Output of a DFT surrogate for real and hypothetical materials (not simulated directly)

We ran ML-DFT-r2SCAN on amorphous silicon titanium yttrium oxide (Ti/(Si+Ti+Y) = 0.3, Y/(Si+Ti+Y) = 0.07) (remark: a learned potential made the glass) and found that its estimated band gap including tail states is 3.37 eV.

When amorphous Si45Cu36Ta19 oxynitride with 23% N is calculated with ML-DFT-HSE06 (remark: a learned potential made the glass), the estimated band gap including tail states is 3.55 eV.

When amorphous silicon lanthanum titanium oxide (La/(Si+La+Ti) = 0.23, Ti/(Si+La+Ti) = 0.22) is calculated with ML-DFT-HSE06 (remark: a learned potential made the glass), the estimated band gap including tail states is 4.78 eV.

We ran ML-DFT-HSE06 on a-Ge–Si–As–Te–Se (17 at.% Ge, 19 at.% Si, 16 at.% As, 23 at.% Te and 25 at.% Se) (remark: a learned potential made the glass) and found that its estimated bandgap without tail states is 1.77 eV.

When amorphous silicon magnesium scandium oxide (Mg/(Si+Mg+Sc) = 0.23, Sc/(Si+Mg+Sc) = 0.18) is calculated with ML-DFT-HSE06 (remark: a learned potential made the glass), the estimated band gap including tail states is 5.59 eV.

We ran ML-r²SCAN+D3 on a-Ge–Si–Sb–Se (14 at.% Ge, 10 at.% Si, 5 at.% Sb and 71 at.% Se) (remark: a learned potential made the glass) and found that its estimated bandgap without tail states is 1.83 eV.

We ran ML-DFT-r2SCAN on a-SiTaON (27.3 at.% Si, 8.6 at.% Ta, 39.7 at.% O and 24.3 at.% N) (remark: a learned potential made the glass) and found that its estimated band gap including tail states is 2.34 eV.

We ran ML-DFT-r2SCAN on amorphous Si50Sr40Sc10 oxide (remark: a learned potential made the glass) and found that its estimated band gap including tail states is 4.38 eV.

When a-SiTiTaON (15.5 at.% Si, 15.5 at.% Ti, 2.7 at.% Ta, 60.9 at.% O and 5.3 at.% N) is calculated with ML-DFT-r2SCAN (remark: a learned potential made the glass), the estimated band gap including tail states is 2.60 eV.

When amorphous tungsten aluminum oxide (Al/(W+Al) = 0.33) is calculated with ML-DFT-HSE06 (remark: a learned potential made the glass), the estimated band gap including tail states is 4.13 eV.

We ran ML-DFT-HSE06 on a-AlSiTiON (30.5 at.% Al, 10 at.% Si, 1.3 at.% Ti, 37.8 at.% O and 20.4 at.% N) (remark: a learned potential made the glass) and found that its estimated band gap including tail states is 3.62 eV.

When amorphous silicon yttrium strontium oxide (Y/(Si+Y+Sr) = 0.44, Sr/(Si+Y+Sr) = 0.04) is calculated with ML-DFT-r2SCAN (remark: a learned potential made the glass), the estimated band gap including tail states is 4.63 eV.

When a-Si–As–Se–S (9 at.% Si, 3 at.% As, 38 at.% Se and 50 at.% S) is calculated with ML-r²SCAN+D3 (remark: a learned potential made the glass), the estimated bandgap without tail states is 2.07 eV.

When amorphous tantalum silicon yttrium titanium oxide (Si/(Ta+Si+Y+Ti) = 0.27, Y/(Ta+Si+Y+Ti) = 0.15, Ti/(Ta+Si+Y+Ti) = 0.1) is calculated with ML-DFT-HSE06 (remark: a learned potential made the glass), the estimated band gap including tail states is 4.65 eV.

We ran ML-DFT-r2SCAN on a-SiMgON (25.1 at.% Si, 15.4 at.% Mg, 47 at.% O and 12.5 at.% N) (remark: a learned potential made the glass) and found that its estimated band gap including tail states is 3.51 eV.

When a-Ge–Si–As–Se (19 at.% Ge, 13 at.% Si, 14 at.% As and 54 at.% Se) is calculated with ML-DFT-HSE06 (remark: a learned potential made the glass), the estimated bandgap without tail states is 2.22 eV.

We ran ML-DFT-HSE06 on a-Ga–Si–Te–Se (6 at.% Ga, 32 at.% Si, 9 at.% Te and 53 at.% Se) (remark: a learned potential made the glass) and found that its estimated bandgap without tail states is 2.56 eV.

We ran ML-r²SCAN+D3 on a-Ge–Si–Sb–Te (13 at.% Ge, 10 at.% Si, 25 at.% Sb and 52 at.% Te) (remark: a learned potential made the glass) and found that its estimated bandgap without tail states is 1.05 eV.

When a-Ge–Si–S (5 at.% Ge, 51 at.% Si and 44 at.% S) is calculated with ML-DFT-HSE06 (remark: a learned potential made the glass), the estimated bandgap without tail states is 2.46 eV.

When a-Sb–Te–Se (24 at.% Sb, 56 at.% Te and 20 at.% Se) is calculated with ML-r²SCAN+D3 (remark: a learned potential made the glass), the estimated bandgap without tail states is 0.92 eV.

We ran ML-DFT-HSE06 on a-Ge–Te (22 at.% Ge and 78 at.% Te) (remark: a learned potential made the glass) and found that its estimated bandgap without tail states is 1.24 eV.

When a-TaLaYON (21.6 at.% Ta, 8 at.% La, 5.2 at.% Y, 47.5 at.% O and 17.6 at.% N) is calculated with ML-DFT-r2SCAN (remark: a learned potential made the glass), the estimated band gap including tail states is 2.91 eV.

We ran ML-DFT-r2SCAN on a-SiTaYON (17.7 at.% Si, 12.6 at.% Ta, 1.9 at.% Y, 63.7 at.% O and 4.1 at.% N) (remark: a learned potential made the glass) and found that its estimated band gap including tail states is 3.37 eV.

We ran ML-DFT-r2SCAN on amorphous germanium gallium oxide (Ga/(Ge+Ga) = 0.38) (remark: a learned potential made the glass) and found that its estimated band gap including tail states is 3.35 eV.

When a-Ge–Si–Se–S (23 at.% Ge, 34 at.% Si, 18 at.% Se and 25 at.% S) is calculated with ML-DFT-HSE06 (remark: a learned potential made the glass), the estimated bandgap without tail states is 2.10 eV.

When a-SiYTaTiON (17.7 at.% Si, 13.9 at.% Y, 5 at.% Ta, 1.9 at.% Ti, 39.4 at.% O and 22.1 at.% N) is calculated with ML-DFT-r2SCAN (remark: a learned potential made the glass), the estimated band gap including tail states is 2.65 eV.

We ran ML-DFT-r2SCAN on a-SiTaMgON (31.7 at.% Si, 2.5 at.% Ta, 1.1 at.% Mg, 53.1 at.% O and 11.7 at.% N) (remark: a learned potential made the glass) and found that its estimated band gap including tail states is 2.97 eV.

We ran ML-r²SCAN+D3 on amorphous Sb33Te67 (remark: a learned potential made the glass) and found that its estimated bandgap without tail states is 0.89 eV.

When a-Si–Te (69 at.% Si and 31 at.% Te) is calculated with ML-r²SCAN+D3 (remark: a learned potential made the glass), the estimated bandgap without tail states is 1.35 eV.

We ran ML-DFT-HSE06 on a-As–S (19 at.% As and 81 at.% S) (remark: a learned potential made the glass) and found that its estimated bandgap without tail states is 2.94 eV.

We ran ML-DFT-HSE06 on a-SiAlYON (22.7 at.% Si, 12.4 at.% Al, 4.8 at.% Y, 37.9 at.% O and 22.2 at.% N) (remark: a learned potential made the glass) and found that its estimated band gap including tail states is 4.44 eV.

When amorphous silicon lanthanum scandium oxide (La/(Si+La+Sc) = 0.27, Sc/(Si+La+Sc) = 0.19) is calculated with ML-DFT-HSE06 (remark: a learned potential made the glass), the estimated band gap including tail states is 5.76 eV.